formula, symmetry, case, functional, result
Zr2Cr2NiP2, No. 166, -, ML-r2SCAN meta-GGA, electrical resistivity times electron MFP 26.9 ×10⁻¹⁶ Ω m²
TiPd2Zn, P4/mmm, -, ML-r2SCAN meta-GGA, average interband contribution to Im(ε) in the 800–2500 nm range 40.0
Zn3Rh3N2, Immm, -, ML-r2SCAN meta-GGA, VLT (10 nm film) 29.8 %
ScPdBi, No. 216, calculated at 300 K, ML-r2SCAN meta-GGA, ω at 50% κph accumulation 44.8 1/cm